ML estimates for known or invented materials.

formula  symmetry  method  remark  predicted band-gap energy [eV]
MgCdSe2  Cm  ML-HSE  -  2.47
Cs5CuP2  C2/c  ML-HSE  -  1.01
Rb₂HfI₄Br₂  No. 139  ML-HSE  -  3.03
PbGaO(BO3)  Pnma  ML-HSE  -  4.44
LaSe₂  No. 1  ML-HSE  -  0.73
Nd₈Se₄Zr₃  No. 12  ML-HSE  4f levels left out  0.00
Sr₃Mn₄Zn₄As₄Te₅  No. 115  ML-HSE  -  1.35
AgSc₅Te₈  No. 216  ML-GW (G₀W₀@r2SCAN)  -  1.65
SiPt₆Co₂  No. 136  ML-HSE  -  0.00
NbVTi₄S₈  No. 2  ML-HSE  -  0.32
Si4C4HCl  P3m1  ML-HSE  -  2.65
Y₄Sn₁₈Te₈SeS₃₁  No. 40  ML-HSE  -  0.92
SrPt(SO4)2  C2/m  ML-HSE  -  3.71
Tl₂Ir₂O₇ pyrochlore  -  ML-HSE  -  0.00
Rb₂NaAl₆F₂₁  No. 5  ML-HSE  -  9.57
Cu₂Bi₃Pd₆Se₂₂  No. 160  ML-HSE  -  0.00